Crystal	Space group	Theory	Remark	Result
CuCdBS3	Cc, #9	an ML model of an optimally tuned hybrid with spin-orbit coupling	-	estimated Eg 2.80 eV
hexagonal YB2(10-11)/cubic C(110) interface	-	ML-r²SCAN+rVV10 with HSE06 band edges	this method failed a lab check	Schottky barrier to the conduction band 4.26 eV